Ca0.92Eu0.08MoF6 (ML-estimated atomic volume Ω: 18.3 Å³/atom)

Cu$_{3}$Lu$_{2}$RbSe$_{5}$ (ML-estimated atomic volume Ω: 24 Å³/atom)